Predictions of a model fitted to DFT for possibly hypothetical materials (not calculations).

formula & space group & case & functional & energy required to interchange two atoms on nearby lattice sites [eV] \\
\hline
tetragonal Ag$_{2}$CdSiTe$_{4}$ & I$\bar{4}$2m, No. 121 & interchange of one Ag atom and one Cd atom, charge: 0 & ML-r2SCAN+rVV10 & 0.12 \\
triclinic Ca$_{2}$Ti$_{5}$O$_{12}$ & P$\bar{1}$, No. 2 & interchange of one Ti atom and one Ca atom, charge: 0 & ML-r²SCAN & 2.21 \\
monoclinic NbVSe$_{6}$ & P2$_{1}$/m, No. 11 & interchange of one Se atom and one V atom, charge: 0 & ML-r2SCAN+rVV10 & 2.53 \\
rhombohedral V$_{4}$Mo$_{3}$ & R$\bar{3}$m, No. 166 & interchange of one Mo atom and one V atom, charge: 0 & ML-r²SCAN & 0.01 \\
Cu6GeSi & P4/mmm & Si and Ge on each other's sites, charge: 0 & ML-r²SCAN & -0.06 \\
TiNiAs & Pnma & Ni and Ti on each other's sites, charge: 0 & ML-r²SCAN & 1.84 \\
tetragonal Nb$_{5}$Sn$_{2}$Ge & I4/mcm, No. 140 & interchange of one Nb atom and one Ge atom, charge: 0 & ML-r²SCAN & 2.08 \\
Mg8Ag4B & Fd-3m & Mg and Ag on each other's sites, charge: 0 & ML-r²SCAN & 0.86 \\